Machine-learning estimates, not calculations

Within ML-estimated HSE06, migration of the copper interstitial in α-quartz SiO2 (P3_221) (q=0) is found to have a migration barrier of 0.15 eV.